{"compound": "YOF(0001) (R-3m)/V₂O₅(001) (P2₁/m) heterointerface", "method": "ML-r2SCAN+rVV10 with HSE06 band edges", "valence-band offset (YOF minus V₂O₅) [eV]": 2.00}
{"compound": "Lu₆Ta₃C₈ (lutetium tantalum carbide)", "space_group": "P-31m", "system": "(2-1-12) surface plane", "method": "ML-PBEsol", "workfunction [eV]": 3.66}
{"compound": "W₆Ag₂Al₁₀Y₂Ba", "space_group": "R3m", "method": "ML-r²SCAN", "rigidity modulus [GPa]": 76}
{"compound": "amorphous Al₀.₃₆Sr₀.₃Si₀.₁₇Mg₀.₁₇O₁.₃₅", "method": "ML-r²SCAN", "remark": "a learned potential made the glass", "estimated energy gap including band tails [eV]": 3.96}
{"compound": "gallium (0001)", "space_group": "P6₃/mmc", "method": "an ML model of the study of adsorption in HSE06 (starting from r2SCAN+rVV10's structures)", "HSE06-calculated sulfur adsorption energy ΔE_S [eV]": -0.48}
{"compound": "CrSb(10-10) (P6₃/mmc) on a La₂O₂S(0001) (P-3m1) substrate", "method": "ML-r2SCAN+rVV10 with HSE06 band edges", "remark": "this method failed a lab check", "Schottky barrier height for electrons [eV]": 1.81}
{"compound": "V₃Si/Ga₂AsSb(001) interface", "method": "ML-r²SCAN", "specific interface energy γi [J m⁻²]": 0.98}
{"compound": "TaBi₂₄Sb₇S₄₈", "space_group": "P1", "method": "ML-r2SCAN+rVV10", "enthalpy of formation [eV/atom]": -0.37}